Estimates for ideal, clean interfaces

We ran estimated r2SCAN+rVV10 on Im-3m K(100) on Fd-3m MgIn2S4(100) (remark: this method failed a lab check: work of separation) and found that its W_sep is 1.7 J/m2.
When R-3m Y₂C(0001) grown on P2₁/m TaSe₃(10-1) is calculated with estimated r2SCAN+rVV10, the W_sep is 2.4 J/m2.
When Pnma PtSi(101) grown on P4₂/mnm RuO₂(100) is calculated with estimated r2SCAN+rVV10, the W_sep is 2 J/m2.
We ran estimated r2SCAN+rVV10 on I-4 Cu2ZnSnSe4(001) on P-3m1 MgBe2N2(0001) and found that its W_sep is 0.6 J/m2.
When P6₃/mmc C(0001) grown on Pm-3m YB₆(110) is calculated with estimated r2SCAN+rVV10, the W_sep is 0.6 J/m2.
When C2/c BiO₂(111) grown on I4/mmm Cs₂HgO₂(101) is calculated with estimated r2SCAN+rVV10, the W_sep is 0.5 J/m2.
We ran estimated r2SCAN+rVV10 on P3₂21 SiO₂(10-10) grown on P2/c YTaO₄(001) and found that its W_sep is 3.4 J/m2.
We ran estimated r2SCAN+rVV10 on R-3m RbLaO₂(10-14) grown on I4₁/amd TiO₂(112) and found that its W_sep is 0.7 J/m2.
We ran estimated r2SCAN+rVV10 on P4/mmm MnIr(101) grown on Pbcn Mo₂C(010) and found that its W_sep is 4.3 J/m2.
When Sr-ended cubic perovskite-structured SrMoO₃(001) with a Ca(111) overlayer is calculated with estimated r2SCAN+rVV10 (remark: this method has passed no lab check, and failed one on pairs that react), the W_sep is 1.1 J/m2.
We ran estimated r2SCAN+rVV10 on Pmmm KAuO₂(011) grown on I-42d CuInSe₂(101) and found that its W_sep is 0.8 J/m2.
We ran estimated r2SCAN+rVV10 on YB-ended aluminium diboride-structured YB₂(11−21) with a Ga(010) overlayer (remark: this method has passed no lab check, and failed one on pairs that react) and found that its W_sep is 2 J/m2.
We ran estimated r2SCAN+rVV10 on Pmc2₁ ScAlN₂(110) [wurtzite (10-10)] grown on Fm-3m CaO(100) and found that its W_sep is 1.5 J/m2.
We ran estimated r2SCAN+rVV10 on Pb(001) on MgAl2O4(001) (spinel structure) (remark: this method failed a lab check: a work of adhesion's change between two substrates) and found that its W_sep is 0.4 J/m2.
When P6₃/mmc Pm(0001) grown on P6₃/mmc Be(0001) is calculated with estimated r2SCAN+rVV10, the W_sep is 2.7 J/m2.
We ran estimated r2SCAN+rVV10 on I4/mmm Hf₃Te₂(001) grown on Pnma Ni₃B(011) and found that its W_sep is 1.4 J/m2.
We ran estimated r2SCAN+rVV10 on P6₃/mmc Nb₂AlC(0001) grown on P4/mbm Ta₃B₂(100) and found that its W_sep is 5.1 J/m2.
When Pnma SrRuO₃(100) grown on I4/m Hf₅Te₄(110) is calculated with estimated r2SCAN+rVV10, the W_sep is 1.8 J/m2.
When P63/mmc Ta4AlC3(0001) on Pm-3n Nb3Pt(100) is calculated with estimated r2SCAN+rVV10, the W_sep is 5.2 J/m2.
We ran estimated r2SCAN+rVV10 on P6₃/m Ti₃Se₄(10-10) grown on Im-3m Mo(100) and found that its W_sep is 2.4 J/m2.
We ran estimated r2SCAN+rVV10 on Pm-3m VIr₃(111) grown on P6/mmm TiB₂(0001) and found that its W_sep is 6.4 J/m2.
When Fm-3m HoS(100) grown on Pnma LaGaO₃(100) is calculated with estimated r2SCAN+rVV10 (remark: this method failed a lab check: work of separation), the W_sep is 1.5 J/m2.
When antifluorite-structured Li₂O(110) with an Al₃Sc(111) overlayer is calculated with estimated r2SCAN+rVV10 (remark: this method failed a lab check: a work of adhesion's change between two substrates), the W_sep is 1.3 J/m2.
We ran estimated r2SCAN+rVV10 on rock salt-structured NbN(001) with a Pb(111) overlayer (remark: this method has passed no lab check, and failed one on pairs that react) and found that its W_sep is 1 J/m2.
We ran estimated r2SCAN+rVV10 on I4/m Hf₅Te₄(100) grown on F-43m TaRuSb(110) (remark: this method failed a lab check: work of separation) and found that its W_sep is 2 J/m2.
We ran estimated r2SCAN+rVV10 on P4/mmm TiAl(001) grown on P4/mmm NbIr(110) and found that its W_sep is 5.8 J/m2.
When C2/m Sr₂Ru₃O₁₀(10-1) grown on Fd-3m Ge(100) is calculated with estimated r2SCAN+rVV10 (remark: this method failed a lab check: work of separation), the W_sep is 2.3 J/m2.
When Pnma Pt₂Ge₃(100) grown on Pnma Cd₂GeAs₄(001) is calculated with estimated r2SCAN+rVV10 (remark: this method failed a lab check: work of separation), the W_sep is 1.6 J/m2.
We ran estimated r2SCAN+rVV10 on Im-3m V(110) grown on Pca2₁ HfO₂(110) (remark: this method failed a lab check: work of separation) and found that its W_sep is 3.1 J/m2.
When P63/mmc Pt2B(0001) on Fm-3m Co2MnSi(211) is calculated with estimated r2SCAN+rVV10, the W_sep is 3.8 J/m2.
We ran estimated r2SCAN+rVV10 on I4/mcm Mo₂B(211) grown on P6₃/mmc Cd(0001) and found that its W_sep is 2.1 J/m2.
We ran estimated r2SCAN+rVV10 on P4/mmm Ba₂Nb₅O₉(001) grown on P6₃/mmc Hf₃Al₃C₅(0001) and found that its W_sep is 2.1 J/m2.